Estimates, from a fitted model

# ML-estimated enthalpy of formation [eV atom⁻¹]; ML-estimated Debye temperature Θ_D [K]; ML-estimated volume per atom [Å^3]
ScNi4, -0.38, 415, 12.74
Ga5Au6, -0.19, 180, 17.35
Ni2PbSe4, -0.34, 206, 20.0
MgP2O4, -2.43, 469, 12.89
Al2Pd3, -0.87, 322, 14.18
Li3YZnF8, -3.44, 440, 10.99
I4_1/amd LiCoSe2, -0.74, 274, 17.16
P6_3mc InGa2P3, -0.48, 378, 22.0